Properties predicted by machine learning for known or invented materials:

ML-r2SCAN+rVV10 with HSE06 band edges gives the Ba3MgNb2O9(10-12) [P-3m1]/SnF3(100) [Fm-3m] heterointerface a valence band step from SnF3 to Ba3MgNb2O9 of -0.13 eV.

ML-r2SCAN+rVV10 with HSE06 band edges predicts that I4/mmm CaO2(001) on I-4 Cu2ZnSnS4(100) has a valence band step from Cu2ZnSnS4 to CaO2 of -0.17 eV.

ML-r2SCAN+rVV10 with HSE06 band edges predicts that the LaYO3(100) [Pnma]/CuInSe2(110) [I-42d] heterointerface, fit 2 has a valence band step from CuInSe2 to LaYO3 of -2.13 eV.

ML-r2SCAN+rVV10 with HSE06 band edges gives the MoSe2(0001) [P63/mmc]/Sr3P2O8(01-12) [R-3m] heterointerface a valence band step from Sr3P2O8 to MoSe2 of 2.06 eV.

ML-r2SCAN+rVV10 with HSE06 band edges gives Cmc21 HfGeTe4(010) on P63mc ZnO(11-20) a valence band step from ZnO to HfGeTe4 of 1.86 eV.

ML-r2SCAN+rVV10 with HSE06 band edges gives the BN(100) [F-43m]/Cu2ZnSnS4(001) [I-4] heterointerface, fit 2 a valence band step from Cu2ZnSnS4 to BN of -0.98 eV.

ML-r2SCAN+rVV10 with HSE06 band edges predicts that the Na2O(110) [Fm-3m]/WS2(0001) [P63/mmc] heterointerface has a valence band step from WS2 to Na2O of -0.02 eV.

ML-r2SCAN+rVV10 with HSE06 band edges gives Pnma Sr3GeO(010) on F-43m BeSe(110) a valence band step from BeSe to Sr3GeO of 2.79 eV.

ML-r2SCAN+rVV10 with HSE06 band edges gives the Rb3AuO(110) [Pm-3m]/HfO2(110) [Fm-3m] heterointerface a valence band step from HfO2 to Rb3AuO of 1.20 eV.

ML-r2SCAN+rVV10 with HSE06 band edges gives the HfO2(010) [Pbca]/GeAsSe(001) [Pnna] heterointerface a valence band step from GeAsSe to HfO2 of -1.64 eV.

ML-r2SCAN+rVV10 with HSE06 band edges predicts that the KCl(110) [Fm-3m]/AlP(110) [F-43m] heterointerface has a valence band step from AlP to KCl of -3.22 eV.

ML-r2SCAN+rVV10 with HSE06 band edges gives the LaScO3(100) [Pnma]/InSb(110) [F-43m] heterointerface a valence band step from InSb to LaScO3 of -3.10 eV.

ML-r2SCAN+rVV10 with HSE06 band edges predicts that the HfO2(110) [Pca21]/ZnTe(110) [F-43m] heterointerface has a valence band step from ZnTe to HfO2 of -3.03 eV.

ML-r2SCAN+rVV10 with HSE06 band edges predicts that the K2Se(111) [Fm-3m]/MoS2(0001) [R3m] heterointerface has a valence band step from MoS2 to K2Se of 0.66 eV.

ML-r2SCAN+rVV10 with HSE06 band edges predicts that R-3m NaRhO2(0001) on F-43m ZnSe(110) has a valence band step from ZnSe to NaRhO2 of 1.52 eV.

ML-r2SCAN+rVV10 with HSE06 band edges gives the TmOI(001) [P4/nmm]/MgO2H2(0001) [P-3m1] heterointerface (remark: 4f levels left out) a valence band step from MgO2H2 to TmOI of -0.93 eV.

ML-r2SCAN+rVV10 with HSE06 band edges gives the Ca2Ta2O7(100) [Fd-3m]/YF3(111) [Pnma] heterointerface a valence band step from YF3 to Ca2Ta2O7 of 4.48 eV.

ML-r2SCAN+rVV10 with HSE06 band edges predicts that the Ga2Te5(121) [I4/m]/CdP2(100) [Pna21] heterointerface has a valence band step from CdP2 to Ga2Te5 of -0.10 eV.

ML-r2SCAN+rVV10 with HSE06 band edges gives the SnS(100) [Pnma]/Sb2TeSe2(0001) [R3m] heterointerface a valence band step from Sb2TeSe2 to SnS of 0.27 eV.

ML-r2SCAN+rVV10 with HSE06 band edges gives the BiOCl(001) [P4/nmm]/BAs(110) [F-43m] heterointerface a valence band step from BAs to BiOCl of -2.86 eV.

ML-r2SCAN+rVV10 with HSE06 band edges gives Fm-3m RbCl(100) on R-3c AlF3(10-14), fit 3 a valence band step from AlF3 to RbCl of 4.65 eV.

ML-r2SCAN+rVV10 with HSE06 band edges predicts that the Rb2HgO2(001) [I4/mmm]/Si(110) [Fd-3m] heterointerface, fit 2 has a valence band step from Si to Rb2HgO2 of -0.17 eV.

ML-r2SCAN+rVV10 with HSE06 band edges predicts that R-3c Al2O3(0001) on P-31m InSiTe3(0001) has a valence band step from InSiTe3 to Al2O3 of -1.69 eV.

ML-r2SCAN+rVV10 with HSE06 band edges gives the La2O3(01-11) [P-3m1]/BaSe(100) [Fm-3m] heterointerface a valence band step from BaSe to La2O3 of -1.39 eV.

ML-r2SCAN+rVV10 with HSE06 band edges gives F-43m BP(111)B on P4/nmm LaOBr(001), fit 2 a valence band step from LaOBr to BP of 1.78 eV.

ML-r2SCAN+rVV10 with HSE06 band edges predicts that the AgCd2GaS4(100) [Pmn21]/Si(100) [Fd-3m] heterointerface has a valence band step from Si to AgCd2GaS4 of -1.17 eV.

ML-r2SCAN+rVV10 with HSE06 band edges gives F-43m VFeSb(100) on P21/c Ca3WO6(010) a valence band step from Ca3WO6 to VFeSb of 3.30 eV.

ML-r2SCAN+rVV10 with HSE06 band edges gives Fm-3m CaF2(110) on P-43m Cu3NbS4(100), fit 2 a valence band step from Cu3NbS4 to CaF2 of -3.68 eV.

ML-r2SCAN+rVV10 with HSE06 band edges predicts that Pnma CaZrO3(010) on P21/c TlAsS2(001) has a valence band step from TlAsS2 to CaZrO3 of -1.73 eV.

ML-r2SCAN+rVV10 with HSE06 band edges gives the ZnS(111)A [F-43m]/4H SiC(11-20) heterointerface a valence band step from SiC to ZnS of -0.72 eV.

ML-r2SCAN+rVV10 with HSE06 band edges predicts that the NaF(100) [Fm-3m]/Si3N4(10-10) [P31c] heterointerface has a valence band step from Si3N4 to NaF of -3.68 eV.

ML-r2SCAN+rVV10 with HSE06 band edges predicts that the ZnS(10-10) [P63mc] [4H polytype]/SrWO4(001) [I41/a] heterointerface has a valence band step from SrWO4 to ZnS of 2.47 eV.